At the ML-r²SCAN+rVV10 level, a-Ge34Te48Se18 (remark: a learned potential made the glass) shows an E of 21 GPa.
At the ML-r²SCAN+rVV10 level, amorphous 45Ta2O5·43In2O3·12Al2O3 (remark: a learned potential made the glass) shows an E of 104 GPa.
According to ML-r²SCAN+rVV10, a-Mg43Sb30Te27 (remark: a learned potential made the glass) has an E of 40 GPa.
At the ML-r²SCAN+rVV10 level, amorphous 77.7ZnO·18.7SnO2·3.6Ga2O3 (remark: a learned potential made the glass) shows an E of 103 GPa.
According to ML-r²SCAN+rVV10, a-Ge17Sb28Se55 (remark: a learned potential made the glass) has an E of 21 GPa.
According to ML-r²SCAN+rVV10, amorphous 40.8In2O3·32.4TiO2·26.8SnO2 (remark: a learned potential made the glass) has an E of 114 GPa.
According to ML-r²SCAN+rVV10, amorphous Si40Nb32Sc28 oxide (remark: a learned potential made the glass) has an E of 77 GPa.
At the ML-r²SCAN+rVV10 level, amorphous Al48H52 at 1.771 g/cm³ (remark: a learned potential made the glass) shows an E of 61 GPa.
At the ML-r²SCAN+rVV10 level, amorphous Y87Zn13 oxide (remark: a learned potential made the glass) shows an E of 109 GPa.
According to ML-r²SCAN, Ti65Al19P16 metallic glass (remark: a learned potential made the glass; the modulus is about 15% above a fully relaxed glass's) has an E of 137 GPa.
At the ML-r²SCAN+rVV10 level, a-Ge14As41Te10Se35 (remark: a learned potential made the glass) shows an E of 20 GPa.
According to ML-r²SCAN+rVV10, a-Si18C76N6 (mass density 3.019 g cm⁻³) (remark: a learned potential made the glass) has an E of 403 GPa.